Estimated by a model fitted to DFT

Q: What does surrogate r2SCAN+rVV10 give for a film of NiSb (10-11) on GaP (110) (remark: this method failed a lab check: work of separation)?
A: The interface separation energy is 1.52 J m⁻².

Task: estimate the surrogate r2SCAN+rVV10 result for a film of Cu2ZnSnSe4 (001) on LaOCl (001).
Answer: interface separation energy 0.54 J m⁻²

Q: What does surrogate r2SCAN+rVV10 give for a film of cubic TaN (100) on AlGaN2 (110) [wurtzite (10-10)] (remark: this method failed a lab check: work of separation)?
A: The interface separation energy is 2.32 J m⁻².

Task: estimate the surrogate r2SCAN+rVV10 result for a film of Nb2C (100) on NaNO3 (10-14) (remark: this method failed a lab check: work of separation).
Answer: interface separation energy 2.29 J m⁻²